Machine-learning estimates, not calculations

* TiRe (111)/actinium dihydride (111): ML-predicted r2SCAN+rVV10 work of separation 3.15 J/m^2
* scandium trialuminide (110)/titanium monoselenide (10-10): ML-predicted r2SCAN+rVV10 work of separation 1.46 J/m^2
* diiron boride (211)/YPt₂ (100): ML-predicted r2SCAN+rVV10 work of separation 3.16 J/m^2
* TaMoN (001)/SRO (010): ML-predicted r2SCAN+rVV10 work of separation 1.96 J/m^2
* praseodymium hexaboride (111)/Ti₃O (0001): ML-predicted r2SCAN+rVV10 work of separation 3.69 J/m^2
* platinum monogermanide (001)/Hf₃AlN (001): ML-predicted r2SCAN+rVV10 work of separation 3.17 J/m^2
* Sb₂Te (0001)/cubic hafnium oxide (111): ML-predicted r2SCAN+rVV10 (remark: this method failed a lab check: work of separation) work of separation 0.3 J/m^2
* Fm-3m Pt(100) on Fm-3m Ir2P(110): ML-predicted r2SCAN+rVV10 work of separation 4.22 J/m^2
* Zr₃Al₃C₅ (0001)/scandium trialuminide (111): ML-predicted r2SCAN+rVV10 work of separation 2.65 J/m^2
* ruthenium (0001)/dimolybdenum boride (211): ML-predicted r2SCAN+rVV10 work of separation 5.45 J/m^2
* P63/mmc Hf(10-11) on P63/mmc TaS2(0001): ML-predicted r2SCAN+rVV10 work of separation 3.8 J/m^2
* lutetium nitride (100)/sodium yttrium sulfide (10-11): ML-predicted r2SCAN+rVV10 work of separation 0.62 J/m^2
* trivanadium silicide (100)/Ti₃InN (100): ML-predicted r2SCAN+rVV10 work of separation 3.68 J/m^2
* copper germanium telluride (010)/niobium diantimonide (001): ML-predicted r2SCAN+rVV10 work of separation 1.54 J/m^2
* P4/nmm LaCuOS(001) on I4/mmm Ba2SnO4(001): ML-predicted r2SCAN+rVV10 work of separation 1.5 J/m^2
* Pm-3n V3Sn(110) on P63/mmc Os(0001): ML-predicted r2SCAN+rVV10 work of separation 5.91 J/m^2
* tin (100)/CuAl2-structured ditantalum boride (101): ML-predicted r2SCAN+rVV10 (remark: this method has passed no lab check, and failed one on pairs that react) work of separation 2.96 J/m^2
* Pnma SrCaGe(001) on Pbcm TlF(100): ML-predicted r2SCAN+rVV10 work of separation 0.5 J/m^2
* CuAl (001)/lithium telluride (111): ML-predicted r2SCAN+rVV10 (remark: this method failed a lab check: work of separation) work of separation 1.03 J/m^2
* yttrium dihydride (111)/tantalum ditelluride (20-1): ML-predicted r2SCAN+rVV10 work of separation 1.38 J/m^2
* Immm K2PtS2(001) on Cmc21 Si2N2O(110): ML-predicted r2SCAN+rVV10 work of separation 0.65 J/m^2
* δ-NbN (100)/thorium (100): ML-predicted r2SCAN+rVV10 work of separation 2.6 J/m^2
* CoGa₃ (100)/tungsten diselenide (0001): ML-predicted r2SCAN+rVV10 (remark: this method failed a lab check: work of separation) work of separation 0.68 J/m^2
* tantalum monoboride (001)/iridium (110): ML-predicted r2SCAN+rVV10 work of separation 6.12 J/m^2